Approximate values from a learned model for possibly hypothetical materials (not calculations):

Q: What does ML-RPBE give for the (0001) GaAlI4 surface (space group P-3m1)?
A: The adsorption energy of CO calculated with the RPBE functional is 0.02 eV.

Q: What does ML-RPBE give for the (001) HfNbB2 surface (space group Amm2)?
A: The adsorption energy of CH3 calculated with the RPBE functional is -0.09 eV.

Task: estimate the ML-RPBE result for the (11-20) Ca4As2Se surface (space group R-3m).
Answer: E_ads(H) from RPBE 0.40 eV

Task: estimate the ML-RPBE result for the (310) SrPdGe surface (space group I41md).
Answer: E_ads(O) from RPBE -0.90 eV

Task: estimate the ML-RPBE result for the (011) NiCa2 surface (space group Fddd).
Answer: E_ads(O) from RPBE -2.12 eV

Task: estimate the ML-DFT-r2SCAN result for the (001) TaRh6Sb surface (space group P4/mmm).
Answer: ΔE_O* (r2SCAN) 0.39 eV

Q: What does ML-RPBE give for the (11-20) Ta3Mo3S4 surface (space group P6/m)?
A: The E_ads(H) from RPBE is -0.40 eV.

Q: What does ML-DFT-r2SCAN give for the (001) surface of Li3Zn (space group I4/mmm)?
A: The ΔE_Cl* (r2SCAN) is -2.84 eV.

Q: What does ML-RPBE give for the (001) Nb3Ta2Si4 surface (space group C2)?
A: The E_ads(O) from RPBE is -1.62 eV.

Task: estimate the ML-DFT-r2SCAN result for the (100) surface of CoTe2Pd5Pt2Rh2 (space group Imm2).
Answer: ΔE_H* (r2SCAN) -0.57 eV

Q: What does ML-RPBE give for the (100) HfZrAl2 surface (space group P4/mmm)?
A: The E_ads(O) from RPBE is -2.32 eV.

Q: What does an ML model of the study of adsorption in HSE06+D4 (starting from r2SCAN's structures) give for the (021) surface of LaSc2N3 (space group Pm)?
A: The fluorine adsorption energy E_ads at the HSE06-D4 level is -1.58 eV.

Task: estimate the ML model of the study of adsorption in HSE06+D4 (starting from r2SCAN's structures) result for the (001) surface of La2PtAs2 (space group C2/m).
Answer: energy of adsorption of CO from the D4-corrected HSE06 hybrid functional -1.17 eV

Task: estimate the ML-DFT-r2SCAN result for the (0001) Y3Cd2P4Ge2 surface (space group P-3m1).
Answer: ΔE_F* (r2SCAN) -0.61 eV

Task: estimate the ML model of the study of adsorption in HSE06+D4 (starting from r2SCAN's structures) result for the (110) Hf2ZrC3 surface (space group I4/mmm).
Answer: hydrogen adsorption energy E_ads at the HSE06-D4 level -0.75 eV

Q: What does an ML model of the study of adsorption in HSE06 (starting from r2SCAN's structures) give for the (100) surface of Ca4Bi3 (space group I-43d)?
A: The hybrid-DFT (HSE06) adsorption energy for *S is -1.29 eV.